Y$_{3}$NiRh$_{2}$Mg$_{3}$ (P$\bar{6}$2m) by ML-r2SCAN meta-GGA => imaginary part of the dielectric function at 633 nm 19.8
Gd4Be2C (Fd-3m) by ML-r2SCAN meta-GGA => imaginary part of the dielectric function at 633 nm 14.9
Pr3Pd4Ge4 (Immm) by ML-r2SCAN meta-GGA => imaginary part of the dielectric function at 633 nm 10.7
LaYCuZn (P4mm) by ML-r2SCAN meta-GGA => imaginary part of the dielectric function at 633 nm 15.0